Machine-learning estimates, not calculations

Compound  Space group  Case  Functional  Remark  Result
cubic Sc2O3  Ia-3  Al on Sc's site next to interstitial Cr  surrogate hybrid DFT (HSE06)  -  pairing energy for n-type limit, E_F = E_c (isolated defects minus complex) 0.71 eV
4H-silicon carbide  -  pair made of Si-site Ti and C-site Mn  ML-estimated hybrid DFT (HSE06)  -  pairing energy for (Mn_{C}-Ti_{Si})^• from Mn_{C}^• + Ti_{Si}^× (isolated defects minus complex) 0.77 eV
calcium fluoride  Fm-3m  pair made of Ca-site Ta and F-site O  ML-predicted hybrid DFT (HSE06)  -  pairing energy for (O_{F}-Ta_{Ca})^•• from O_{F}^× + Ta_{Ca}^•• (isolated defects minus complex) 2.61 eV
anatase (titania)  -  pair made of O-site F and Ti-site B  ML-predicted hybrid DFT (HSE06)  -  pairing energy for (B_{Ti}-F_{O})^• from B_{Ti}^× + F_{O}^• (isolated defects minus complex) 0.32 eV
monoclinic hafnia  P21/c  pair made of a Mn interstitial and Hf-site Ba  ML-predicted hybrid DFT (HSE06)  -  pairing energy for (Ba_{Hf}-Mn_{i})^• from Ba_{Hf}′′ + Mn_{i}^••• (isolated defects minus complex) 2.09 eV
α-Al2O3  R-3c  F on O's site next to P on Al's site  ML-predicted hybrid DFT (HSE06)  -  pairing energy for (F_{O}-P_{Al})′ from F_{O}^• + P_{Al}′′ (isolated defects minus complex) 1.73 eV
zinc telluride  -  interstitial Mn (Mn_{i}) diffusion, q = +1  estimated DFT (r2SCAN)  -  migration barrier 0.45 eV
bixbyite In2O3  Ia-3  B on In's site next to Mo on In's site  estimated hybrid DFT (HSE06)  shallow levels aren't counted  ε(3+/2+) − E_v 1.78 eV
zinc-blende GaAs  F-43m  Se on As's site next to Si on Ga's site  ML-predicted hybrid DFT (HSE06)  shallow levels aren't counted  ε(2+/0) − E_v 1.11 eV
cassiterite (stannic oxide)  -  pair made of Sn-site La and Sn-site In  estimated hybrid DFT (HSE06)  -  pairing energy for (In_{Sn}-La_{Sn})′′ from In_{Sn}′ + La_{Sn}′ (isolated defects minus complex) -0.36 eV
beryllia  P63mc  interstitial Zr (Zr_{i}) diffusion, wurtzite, q = +2  estimated DFT (r2SCAN)  -  migration barrier 1.7 eV
hexagonal lanthana  -  pair made of La-site Zn and O-site C  surrogate hybrid DFT (HSE06)  shallow levels aren't counted  ε(-/2-) − E_v 3.46 eV
wurtzite GaN  P63mc  interstitial Fe next to interstitial H  estimated hybrid DFT (HSE06)  -  pairing energy for neutral defects (isolated defects minus complex) 1.62 eV
β-Ga2O3  C2/m  Ca on Ga's site next to interstitial Cl  ML-estimated hybrid DFT (HSE06)  shallow levels aren't counted  ε(0/-) − E_v 3.15 eV
sinoite (disilicon dinitride oxide)  -  pair made of the N vacancy and O-site Te  ML-predicted hybrid DFT (HSE06)  -  pairing energy for (Te_{O}-V_{N})′′ from Te_{O}^× + V_{N}′′ (isolated defects minus complex) 1.71 eV
yttria  Ia-3  interstitial B (B_{i}) diffusion, bixbyite, q = -1  surrogate DFT (r2SCAN)  -  migration barrier 1.78 eV
monoclinic zirconium dioxide  -  pair made of Zr-site Ti and O-site Se  ML-hybrid DFT (HSE06)  -  pairing energy for Fermi level at the host's own trapped hole's level (isolated defects minus complex) 1.16 eV
diamond-cubic Ge  Fd-3m  W on Ge's site next to interstitial F  surrogate hybrid DFT (HSE06)  -  pairing energy for (W_{Ge}-F_{i})^× from W_{Ge}^• + F_{i}′ (isolated defects minus complex) 0.61 eV
2H-tungsten disulphide  -  pair made of S-site Se and S-site P  ML-hybrid DFT (HSE06)  shallow levels aren't counted  ε(0/-) − E_v 0.13 eV
2H-tungsten diselenide  P63/mmc  pair made of a Cr interstitial and Se-site P  surrogate hybrid DFT (HSE06)  -  pairing energy for p-type limit, E_F = E_v (isolated defects minus complex) 1.03 eV
h-BN  P63/mmc  interstitial K next to interstitial K  surrogate hybrid DFT (HSE06)  shallow levels aren't counted  E_c − ε(2+/0) 1.91 eV
LAO  R-3c  interstitial Co (Co_{i}) diffusion, rhombohedral, q = +3  ML-DFT (r2SCAN)  -  migration barrier 2.58 eV
aluminum nitride  -  pair made of a Mn interstitial and the Al vacancy  ML-hybrid DFT (HSE06)  -  pairing energy for (V_{Al}-Mn_{i})^• from V_{Al}′ + Mn_{i}^•• (isolated defects minus complex) 5 eV
zincblende SiGe  F-43m  pair made of the Ge vacancy and Si-site O, alloy in an ordered configuration  ML-predicted hybrid DFT (HSE06)  -  pairing energy for (O_{Si}-V_{Ge})^• from O_{Si}^• + V_{Ge}^× (isolated defects minus complex) 2.33 eV
alpha-quartz silicon dioxide  P3221  pair made of a Li interstitial and a Cu interstitial  surrogate hybrid DFT (HSE06)  shallow levels aren't counted  ε(2+/0) − E_v 4.38 eV
gallium antimonide  -  pair made of the Ga vacancy and Ga-site Ge  estimated hybrid DFT (HSE06)  shallow levels aren't counted  ε(-/2-) − E_v 0.21 eV
cadmium telluride  -  interstitial S (S_{i}) diffusion, q = +2  ML-estimated DFT (r2SCAN)  -  migration barrier 0.7 eV
MgO  Fm-3m  S on O's site next to Ti on Mg's site  estimated hybrid DFT (HSE06)  shallow levels aren't counted  ε(+/0) − E_v 4.86 eV
TiN  Fm-3m  Na migration by the vacancy mechanism, rock-salt, on N's site, paired with a vacancy of N  ML-estimated DFT (r2SCAN)  -  migration barrier 3.32 eV
beta-silicon nitride  -  pair made of a Si antisite on the N site and Si-site Sc  ML-predicted hybrid DFT (HSE06)  -  pairing energy for (Sc_{Si}-Si_{N})^•••• from Sc_{Si}^• + Si_{N}^•• + h⁺ (isolated defects minus complex) 5.84 eV
HfZrO4  Pc  C on O's site next to Ta on Zr's site, an ordered alloy  estimated hybrid DFT (HSE06)  -  pairing energy for (C_{O}-Ta_{Zr})^••• from C_{O}^•• + Ta_{Zr}^• (isolated defects minus complex) 0.28 eV
copper(I) oxide  Pn-3m  interstitial Pd (Pd_{i}) diffusion, cuprite, q = +1  ML-estimated hybrid DFT (HSE06)  -  migration barrier 0.53 eV